* Sc₂IrCu [No. 225]: ML-r2SCAN estimated E_gap 0.00 eV
* Ba₃PdAs₂ [No. 166]: ML-r2SCAN shear elastic modulus 16.1 GPa
* YHfOxNy glass (Y:Hf = 54:46, O:N = 70:30): ML-r2SCAN+rVV10 (remark: a learned potential made the glass) volumetric mass density 7.21 g/cm³
* non-crystalline AlSe₄: an ML model of a learned potential volumetric mass density 3.88 g/cm³
* NiTe₂/monolayer WSi₂N₄: ML-r2SCAN+rVV10 work of adhesion W_adh for rigid separation 0.28 J/m²
* YScRhIr [No. 216], (110)-oriented surface: ML-r2SCAN surface formation energy 1.55 J/m²
* K₂BeC₆H₃ [No. 165], (10-13)-oriented surface: ML-r2SCAN+rVV10 surface formation energy 0.53 J/m²
* NpAtCl₃ [No. 11]: ML-r2SCAN+rVV10 effective hole mass 2.90 m_0
* TlPbIn₆O₁₂ [No. 63]: ML-r2SCAN bulk elastic modulus 150 GPa
* Mo(110)/monolayer WS₂: ML-r2SCAN+rVV10 with HSE06 band edges (remark: this method failed a lab check) barrier height ΦBn 0.75 eV
* HfSc₂H₃Pd₃ [No. 63], (101)-oriented surface: ML-r2SCAN vacuum work function 3.94 eV
* AlₓGa₁₋ₓAs (x = 0.125)/Ge interface, pseudomorphic on GaAs(001): ML-HSE06 + SOC (remark: this method failed a lab check) conduction band lineup (Ge measured from Al₀.₁₂₅Ga₀.₈₇₅As) -0.06 eV